Estimates for ideal, clean interfaces

formula, theory, remark, work of separation [J/m²]
P6/mmm LaCu2(0001) on P63/mmc WS2(0001), ML-predicted r2SCAN+rVV10, this method failed a lab check: work of separation, 1.2
orthorhombic GeAsSe(001)/B1 NaH(100) interface, ML-predicted r2SCAN+rVV10, -, 0.3
hexagonal close-packed Os(0001)/NaCl-type GdSb(100) interface, ML-predicted r2SCAN+rVV10, -, 3
P6/mmm NbB2(10-11) on I4/mcm Ta2Si(211), ML-predicted r2SCAN+rVV10, -, 3.9
hexagonal BN(0001)/orthorhombic K2SO4(100) interface, ML-predicted r2SCAN+rVV10, -, 0.2
fcc Cu(100)/cubic perovskite SrMnO3(100) interface, ML-predicted r2SCAN+rVV10, this method failed a lab check: work of separation, 2.1
Li(110) on Ga2O3(11−20) (corundum structure), ML-predicted r2SCAN+rVV10, this method failed a lab check: a work of adhesion's change between two substrates, 2.5
hexagonal InN(11-20)/tetragonal AcOCl(001) interface, ML-predicted r2SCAN+rVV10, -, 1.1
3C-Ag(110)/orthorhombic RuSb2(010) interface, ML-predicted r2SCAN+rVV10, this method failed a lab check: work of separation, 1.6
TaN(11-20) (P-6m2)/D0a Cu3Al(001) interface, ML-predicted r2SCAN+rVV10, -, 3.3
CsCl-type ErMg(100)/tetragonal Pt2Si(101) interface, ML-predicted r2SCAN+rVV10, -, 3.9
cubic LaTe(100)/tetragonal InGaAs2(100) [zincblende (110)] interface, ML-predicted r2SCAN+rVV10, this method failed a lab check: work of separation, 1
Fm-3m PrH2(110) on Im-3m Ta(111), ML-predicted r2SCAN+rVV10, -, 2.5
hexagonal Cr2AlC(0001)/cubic Nb3Ge(111) interface, ML-predicted r2SCAN+rVV10, -, 4.2
body-centered cubic W(110)/triclinic Te3SeO8(001) interface, ML-predicted r2SCAN+rVV10, this method failed a lab check: work of separation, 2.1
Sc(0001) on a CoSi2(110) substrate, ML-predicted r2SCAN+rVV10, "this method has passed no lab check, and failed one on pairs that react", 4.3
orthorhombic ZrSi(001)/cubic BeSe(110) interface, ML-predicted r2SCAN+rVV10, this method failed a lab check: work of separation, 1.3
orthorhombic BaCl2(100)/rutile-type CoF2(100) interface, ML-predicted r2SCAN+rVV10, -, 0.8
TaN(10-10) (P-6m2)/orthorhombic CaZrO3(010) interface, ML-predicted r2SCAN+rVV10, this method failed a lab check: work of separation, 1.8
monoclinic TaSe3(10-1)/hexagonal Cd(0001) interface, ML-predicted r2SCAN+rVV10, -, 0.4
orthorhombic HfSi2(021)/rhombohedral BaGeF6(11-20) interface, ML-predicted r2SCAN+rVV10, this method failed a lab check: work of separation, 0.3
Ia-3 Dy2O3(110) on P21/m HfSe3(001), ML-predicted r2SCAN+rVV10, -, 0.5
trigonal NiTe2(0001)/tetragonal Ti2N(111) interface, ML-predicted r2SCAN+rVV10, -, 2.5
La(111) on Nb2C(01−11) (anti-CdI2 structure), ML-predicted r2SCAN+rVV10, "this method has passed no lab check, and failed one on pairs that react", 2.7
Be(0001) on a Ta-terminated tungsten carbide-type TaN(10−11) substrate, ML-predicted r2SCAN+rVV10, "this method has passed no lab check, and failed one on pairs that react", 4
P42/mnm Ti2N(110) on R-3m RbTmS2(0001), ML-predicted r2SCAN+rVV10, this method failed a lab check: work of separation, 1.2
cubic HoTe(100)/half-Heusler ZrCoBi(100) interface, ML-predicted r2SCAN+rVV10, this method failed a lab check: work of separation, 1.9
CaF2-type NiSi2(110)/cubic InSb(110) interface, ML-predicted r2SCAN+rVV10, this method failed a lab check: work of separation, 0.9
hexagonal MoS2(0001)/cubic Cs2PbCl6(111) interface, ML-predicted r2SCAN+rVV10, -, 0.2
rhombohedral NiS(02-21)/tetragonal SnF4(001) interface, ML-predicted r2SCAN+rVV10, this method failed a lab check: work of separation, 0.2
tetragonal SrWO4(101)/trigonal SrMg2As2(10-11) interface, ML-predicted r2SCAN+rVV10, -, 0.6
cubic Ti2C(111)/rhombohedral double perovskite Ba2BiSbO6(10-11) interface, ML-predicted r2SCAN+rVV10, this method failed a lab check: work of separation, 4.2